Formula	Theory	Remark	Electron barrier [eV]
Ga(111) (Cmce) contact on Ba<sub>5</sub>Sb<sub>4</sub>(001) (Cmce)	ML-r2SCAN+rVV10 with HSE06 band edges	this method failed a lab check	0.36
Pnma Pt2Ge3(100) on P4/mbm KAlF4(001)	ML-r2SCAN+rVV10 with HSE06 band edges	this method failed a lab check	5.32
HoMg(110) (Pm-3m) contact on LaInO<sub>3</sub>(110) (Pnma)	ML-r2SCAN+rVV10 with HSE06 band edges	this method failed a lab check; 4f levels left out	0.66
Ti(0001) (P6<sub>3</sub>/mmc) contact on Sr<sub>2</sub>Ge(001) (Pnma)	ML-r2SCAN+rVV10 with HSE06 band edges	this method failed a lab check	0.29
P63/mmc V2AlC(0001) on C2/m Ga2O3(100)	ML-r2SCAN+rVV10 with HSE06 band edges	this method failed a lab check	-0.02
Ti<sub>2</sub>GaN(0001) (P6<sub>3</sub>/mmc) contact on PtS(101) (P4<sub>2</sub>/mmc)	ML-r2SCAN+rVV10 with HSE06 band edges	this method failed a lab check	0.76
ZrTe<sub>2</sub>(0001) (P-3m1) contact on Ca<sub>3</sub>SnO(100) (Pm-3m)	ML-r2SCAN+rVV10 with HSE06 band edges	this method failed a lab check	0.76
Fm-3m HfN(100) on Pna21 ZnSiN2(010)	ML-r2SCAN+rVV10 with HSE06 band edges	this method failed a lab check	2.01
P4/mmm TiAl(101) on I41/amd CaCrO4(100)	ML-r2SCAN+rVV10 with HSE06 band edges	this method failed a lab check	0.22
Fm-3m Cu(111) on P-62m CaAgAs(10-10)	ML-r2SCAN+rVV10 with HSE06 band edges	this method failed a lab check	0.05
P63/mmc Os(0001) on P42/mnm MnO2(100)	ML-r2SCAN+rVV10 with HSE06 band edges	this method failed a lab check	0.30
Au(100) (Fm-3m) contact on CaAgAs(10-10) (P-62m)	ML-r2SCAN+rVV10 with HSE06 band edges	this method failed a lab check	0.18
PtSn<sub>2</sub>(110) (Fm-3m) contact on LaOF(100) (P4/nmm), lattice match 4	ML-r2SCAN+rVV10 with HSE06 band edges	this method failed a lab check	3.24
P63/m Ti3Se4(10-10) on F-43m BAs(111)B	ML-r2SCAN+rVV10 with HSE06 band edges	this method failed a lab check	1.39
YPd<sub>3</sub>(100) (Pm-3m) contact on PdSe<sub>2</sub>(001) (Pbca)	ML-r2SCAN+rVV10 with HSE06 band edges	this method failed a lab check	0.30
Pt<sub>2</sub>Si(112) (I4/mmm) contact on AgIn<sub>5</sub>Se<sub>8</sub>(001) (P-42m)	ML-r2SCAN+rVV10 with HSE06 band edges	this method failed a lab check	0.10
TmTl(111) (Pm-3m) contact on AlInP<sub>2</sub>(100) (P-4m2) [zincblende (110)], lattice match 2	ML-r2SCAN+rVV10 with HSE06 band edges	this method failed a lab check; 4f levels left out	0.96
ZrN(100) (Fm-3m) contact on KLaO<sub>2</sub>(10-14) (R-3m)	ML-r2SCAN+rVV10 with HSE06 band edges	this method failed a lab check	0.73
TbMg(110) (Pm-3m) contact on FeAs<sub>2</sub>(010) (Pnnm), lattice match 4	ML-r2SCAN+rVV10 with HSE06 band edges	this method failed a lab check; 4f levels left out	0.41
TaAs<sub>2</sub>(20-1) (C2/m) contact on HfO<sub>2</sub>(110) (Pca2<sub>1</sub>), lattice match 2	ML-r2SCAN+rVV10 with HSE06 band edges	this method failed a lab check	2.54
WN(10-12) (P-6m2) contact on K<sub>2</sub>Se(111) (Fm-3m)	ML-r2SCAN+rVV10 with HSE06 band edges	this method failed a lab check	0.27
RuAl(100) (Pm-3m) contact on YOF(01-12) (R-3m)	ML-r2SCAN+rVV10 with HSE06 band edges	this method failed a lab check	2.60
Co<sub>2</sub>Si(100) (Pnma) contact on InNbO<sub>4</sub>(110) (P2/c)	ML-r2SCAN+rVV10 with HSE06 band edges	this method failed a lab check	1.32
P63/mmc Mg(0001) on Pm-3m BaZrO3(100)	ML-r2SCAN+rVV10 with HSE06 band edges	this method failed a lab check	0.48